Surrogate-model predictions

ML-r²SCAN+rVV10 run on L12 HfIr3 (111)/cubic ZrMo2 (111) interface finished: work of separation = 5.88 J m⁻²
ML-r²SCAN+rVV10 run on tetragonal NbPd3 (101)/tetragonal Ta4N5 (100) interface finished: work of separation = 3.89 J m⁻²
ML-r²SCAN+rVV10 run on P-421c Pd4S(110) on I4/mmm TiGa3(001) finished: work of separation = 3.51 J m⁻²
ML-r²SCAN+rVV10 run on cubic NaBr (100)/spinel ZnCr2O4 (100) interface finished: work of separation = 0.84 J m⁻²
ML-r²SCAN+rVV10 run on cubic YH2 (110)/tetragonal HfO2 (001) interface (remark: this method failed a lab check: work of separation) finished: work of separation = 1.81 J m⁻²
ML-r²SCAN+rVV10 run on tetragonal TlInTe2 (100)/X1-La2SiO5 (010) interface finished: work of separation = 0.48 J m⁻²
ML-r²SCAN+rVV10 run on P21/c Co2Al9(101) on Imm2 Cu2GeTe3(101) finished: work of separation = 1.83 J m⁻²
ML-r²SCAN+rVV10 run on rhombohedral NaLuS2 (10-14)/cubic BaSnO3 (110) interface finished: work of separation = 0.96 J m⁻²
ML-r²SCAN+rVV10 run on SiO2 (001) (I-42d)/orthorhombic GeAsSe (001) interface finished: work of separation = 0.14 J m⁻²
ML-r²SCAN+rVV10 run on hexagonal Mo2GaC (0001)/hexagonal BaNiO3 (10-10) interface (remark: this method failed a lab check: work of separation) finished: work of separation = 2.5 J m⁻²
ML-r²SCAN+rVV10 run on hexagonal MoN (10-11)/orthorhombic Ir2Si (001) interface finished: work of separation = 3.35 J m⁻²
ML-r²SCAN+rVV10 run on monoclinic MoO2 (10-1)/rhombohedral AgScO2 (0001) interface (remark: this method failed a lab check: work of separation) finished: work of separation = 0.99 J m⁻²
ML-r²SCAN+rVV10 run on tetragonal Nb3Si2 (110)/TaN (10-10) (P-6m2) interface finished: work of separation = 3.01 J m⁻²
ML-r²SCAN+rVV10 run on Pnma Ni3B(001) on P4/mmm FePd(001) finished: work of separation = 5.04 J m⁻²
ML-r²SCAN+rVV10 run on hexagonal Y5Ge3 (10-10)/tetragonal BaNb4O6 (001) interface finished: work of separation = 2.21 J m⁻²
ML-r²SCAN+rVV10 run on rhombohedral Ti8C5 (0001)/rock-salt GdSb (100) interface finished: work of separation = 2.82 J m⁻²